Estimated by a model fitted to DFT

* BiNbO4(010) (Pnna) deposited on Ba3SiO5(110) (I4/mcm): ML-r2SCAN+rVV10 ideal work of separation (W_sep) 1.49 J m⁻²
* Ni3S2(10-11) (R32) deposited on Ra(100) (Im-3m): ML-r2SCAN+rVV10 ideal work of separation (W_sep) 1.37 J m⁻²
* YF3(010) (Pnma) deposited on ZnSnSb2(100) (I-42d): ML-r2SCAN+rVV10 ideal work of separation (W_sep) 0.19 J m⁻²
* I4/mcm Zr2Si(101) on Pnma BeAl2O4(100): ML-r2SCAN+rVV10 (remark: this method failed a lab check: work of separation) ideal work of separation (W_sep) 2.43 J m⁻²